crystal	symmetry	functional	resistivity ρ at 300 K [μΩ-cm]
NiNb$_{4}$Te$_{4}$	Pbam	ML-r²SCAN	150
VRu2B	Cmcm	ML-r²SCAN	64
CaSb$_{3}$As$_{4}$Pt$_{15}$	P-6m2	ML-r²SCAN	71
CoC$_{4}$	C2/m	ML-r²SCAN	18.5
Ta$_{9}$Cu$_{3}$Bi$_{2}$S$_{18}$	P6$_{3}$/mmc	ML-r²SCAN	121
TiCuGe	Pnma	ML-r²SCAN	54
Sr2MgAg4In3	P-6m2	ML-PBEsol + spin-orbit coupling	25.0
TiZr2N3	P-3m1	ML-r²SCAN	21.8
Y2Pt5Zn5	C2/m	ML-r²SCAN	22.6
Hf$_{2}$Pt$_{5}$Si$_{3}$	Cmc2$_{1}$	ML-r²SCAN	97
Zr$_{3}$TaV$_{8}$	R3m	ML-r²SCAN	155
Ca$_{4}$Zr$_{4}$N$_{7}$	R3m	ML-r²SCAN	41.2